Within ML-HSE06, SnO<sub>6</sub>N<sub>2</sub> (P2<sub>1</sub>, no. 4) is found to have a predicted band gap of 3.81 eV.
Within ML-r2SCAN+rVV10, Fm-3m NaF(100)/Fm-3m Ar(111) (remark: this method failed a lab check) is found to have a work of separation of 0.12 J/m².
Se<sub>2</sub>Mo<sub>3</sub>O<sub>12</sub> (P31c, no. 159) was studied in ML-r2SCAN+U, with HSE06's ε∞, where its static dielectric constant equals 10.6.
Ba2Fe2Cu3O8 (P-31m) was studied in ML-r2SCAN+U, where its predicted band gap equals 1.24 eV.
Within ML-r2SCAN+U and HSE06, NiVTiYF<sub>12</sub> (Cc, no. 9) is found to have an electronic permittivity of 2.24.
Within ML-HSE06 + spin-orbit coupling, In<sub>0.125</sub>Ga<sub>0.875</sub>As<sub>0.9375</sub>P<sub>0.0625</sub>/In<sub>0.875</sub>Al<sub>0.125</sub>P on a (001) AlP substrate (remark: this method failed a lab check) is found to have an electron barrier from the first layer into the second of -0.12 eV.
Within ML-r²SCAN, a dilute Ni impurity in Pt is found to have a heat of solution from its element of -0.39 eV.
NiAl(110) on ZnGa2O4(001) (spinel structure) was studied in ML-r2SCAN+rVV10 with HSE06 band edges, where its electron barrier equals 0.59 eV.